Output of a DFT surrogate for possibly hypothetical materials (not simulated directly)

At the ML-r2SCAN level, BaNiO6Te (space group Pnma, #62) shows a fractional change in magnetic moment per fractional change in volume of 0.56.

At the ML-r2SCAN level, CoCrFeNb (space group F-43m, #216) shows a fractional change in magnetic moment per fractional change in volume of 1.92.

At the ML-r2SCAN+U level, Cr2O6TeZn (space group Pnnm, #58) shows a fractional change in magnetic moment per fractional change in volume of 0.19.

According to ML-r2SCAN, Pt6Re3Ti8W2 (space group P63/mmc, #194) has a fractional change in magnetic moment per fractional change in volume of 5.01.

According to ML-r2SCAN, Be9Mn2V (space group P4/mmm, #123) has a fractional change in magnetic moment per fractional change in volume of 1.74.

According to ML-r2SCAN, IrSc3 (space group R-3m, #166) has a fractional change in magnetic moment per fractional change in volume of 0.39.

According to ML-r2SCAN+rVV10, Br12La7Mn (space group R-3, #148) has a fractional change in magnetic moment per fractional change in volume of 0.48.